Calculated results with some random noise added

We ran approximate HSE06 on a single Zr atom replacing Sc in the first coordination shell of one N atom in place of a host O atom in cubic Sc2O3 (Ia-3) and found that its binding energy (positive if they attract) (Fermi level at the conduction band's bottom) is 0.15 eV. We ran approximate r2SCAN on In substituting Ni and migrating via a Ni vacancy in Ni (Fm-3m) (fcc) and found that its migration barrier (in all three dimensions) is 1.35 eV. We ran approximate r2SCAN on the +2 state of mobile interstitial Mg in SiC (P63mc) (4H) and found that its diffusion barrier (within the (0 0 1) plane) is 2.36 eV. When a Mg_Al substitution next to an oxygen atom occupying a nitrogen site in w-AlN is calculated with approximate HSE06, the pair binding energy for a Fermi level at the valence band's top is 0.49 eV. We ran approximate HSE06 on Hf on Zr's site next to interstitial F in m-ZrO2 (remark: Hf_Zr–F_i can rearrange into a lower defect; the host may rearrange around F_i(0); F_i can rearrange into a lower defect) and found that its binding energy (positive if they attract) (Hf_Zr(0) + F_i(0) → Hf_Zr–F_i(0)) is -0.44 eV. When the first-neighbour pair formed by the B_Si substitutional defect and B substituting for Si in silicon is calculated with approximate HSE06, the binding energy of the -2 complex is -1.19 eV. We ran approximate HSE06 on the Sc_Hf-Sc_Hf complex in monoclinic HfO2 and found that its transition level above valence band (0/-2) is 1.6 eV. We ran approximate r2SCAN on Br migration by the interstitial mechanism in TiO2 (P42/mnm) (rutile, charge -1) (remark: In r2SCAN another form that isn't compact lies up to 0.2 eV below the one that the barrier counts from; The lowest form's or the saddle's largest moves, in the smaller cell and then in HSE06, add up to over 0.8 Å, so HSE06's value is less sure) and found that its migration barrier (in all three dimensions) is 1.5 eV. We ran approximate HSE06 on the Hf_Al-Zn_Al complex in alpha-Al2O3 (R-3c) and found that its defect-pair binding energy for Hf_Al(+1) + Zn_Al(+1) → Hf_Al–Zn_Al(+2) is -0.92 eV. We ran approximate HSE06 on the interstitial Ge atom in the +2 charge state in BN (P63/mmc) (hexagonal) and found that its migration energy (within the (0 0 1) plane) is 0.87 eV. We ran approximate HSE06 on the Ge_Si-O_i pair in low quartz (SiO2) and found that its binding energy of the pair in charge state 0 is 0.06 eV. We ran approximate r2SCAN on interstitially diffusing Mg with charge +2 in In0.5Ga0.5As, with In and Ga in alternate (001) planes (the real alloy is mostly random) and found that its migration barrier (within the (0 0 1) plane) is 0.83 eV.